Estimates from a network trained on simulations for possibly hypothetical materials (not first-principles results):

According to ML-r2SCAN, the (0001) surface of La2YMg6 (P6/mmm) has a surface energy of 0.90 J/m².
At the ML-r²SCAN, quasi-harmonic to first order level, TiCoSb (Pnma) shows an αV/3 at 300 K (r2SCAN) of 10.7 ppm/°C.
According to ML-r2SCAN, Hf3Ti2AlB8 (P31m) has a formation energy of -0.95 eV per atom.
At the ML-r2SCAN level, Sr2Au3Zn4Ga (P-4m2) shows a modulus of rigidity of 16.7 GPa.
According to ML-r²SCAN with HSE06 band edges, an Au substitutional on Te in cubic IrSbTe (P2_13, cubic) (remark: further charges may be stable) has a transition level ε(0/+1) measured from the VBM of 0.24 eV.
At the ML-r²SCAN+rVV10 level, the TaN(10-10) (P-62m)/orthorhombic SiSe2(010) interface (remark: this method failed a lab check) shows a separation work of 1.68 J/m².
According to an ML model of the study of a defect (r²SCAN, against HSE06's band edges), an interstitial H atom (H_i) in Tm2O2Se (P-3m1) (remark: further charges may be stable) has a ΔHf of the defect at EF = E_VBM + Eg/2 in its most favorable growth limit of 1.54 eV.
According to ML-PBEsol+SOC, Mg5Ga2 (Ibam) has a resistivity ρ at 300 K of 19.2 μΩ-cm.
At the ML model of the study of a defect (r²SCAN, against HSE06's band edges) level, interstitial H in Ba3RaCa2O6 (Pm) (remark: further charges may be stable) shows a ΔHf of the defect at EF = E_VBM + Eg/2 in its most favorable growth limit of 0.35 eV.
According to ML-r2SCAN, BaPd5Sn3 (Cmcm) has a bare plasma frequency ωpl of 3.16 eV.
At the ML-r²SCAN+D3 level, amorphous As9Sb11Te46Se34 (remark: a learned potential made the glass) shows a ΔEf of 0.03 eV per atom.
At the ML-HSE06 level, the BaSrNiWO6 (112) surface (P4/nmm) (from the bulk band edges) shows an ionization potential (IP) of 7.04 eV.
At the ML-r²SCAN with HSE06's shift level, Ge22Si16Se62 glass (at.%) (remark: a learned potential made the glass; this method failed a lab check) shows a predicted Tauc bandgap Eg of 1.71 eV.
At the ML-r²SCAN with hybrid band edges level, amorphous Sn0.8Lu0.2O1.9 on top of 4H-SiC (remark: a learned potential made the glass; this method failed a lab check) shows a conduction band offset (CBO, Sn0.8Lu0.2O1.9 minus 4H-SiC) of -1.77 eV.
At the ML-r2SCAN level, Mg4Ag3Zn (R-3m) shows a modulus of rigidity of 30.6 GPa.
At the ML-r2SCAN level, the BaThIr6 (111) surface (Pm-3m) shows a WF of 3.14 eV.
At the ML-HSE06 level, C9H13Br2CuN3 (P-1) shows a predicted bandgap energy of 2.92 eV.
According to ML-HSE06, the (01-12) surface of NiIn2O5 (R-3) (from the bulk band edges) has an ionization potential (IP) of 7.11 eV.
According to ML-r2SCAN, amorphous SiO2 covered by Tl3Zn (remark: a learned potential made the glass; this method failed a lab check) has an effective work function of 3.71 eV.
According to ML-r²SCAN+rVV10, the bcc K(100)/hexagonal BN(0001) interface (remark: this method failed a lab check) has a separation work of 0.15 J/m².
At the ML-r2SCAN level, Co2Pd5 (P4/mbm) shows a predicted bandgap energy of 0.00 eV.
According to ML-r²SCAN+rVV10 with HSE06 band edges, F-43m InSb(111)B on F-43m InP(110) has a band offset VBM(InSb) − VBM(InP) of 0.89 eV.
At the ML-r²SCAN+rVV10 level, amorphous Si51La35Ti14 oxide (remark: a learned potential made the glass) shows an energy of formation of -3.33 eV per atom.
At the ML-r2SCAN level, GaRhO3 (Pnma) shows a me* of 1.43 m_e.